{"compound": "Mn4CuHgO12", "space_group": "Pnnm", "method": "ML-r2SCAN+U", "shear modulus G [GPa]": 69}
{"compound": "rhombohedral As2SrZr", "space_group": "#166", "method": "ML-r2SCAN", "shear modulus G [GPa]": 48.1}
{"compound": "trigonal Be3Gd6Mo2Ni", "space_group": "#164", "method": "ML-r2SCAN", "shear modulus G [GPa]": 28.0}
{"compound": "monoclinic Al2Ge6Re5Y5", "space_group": "#4", "method": "ML-r2SCAN", "shear modulus G [GPa]": 80}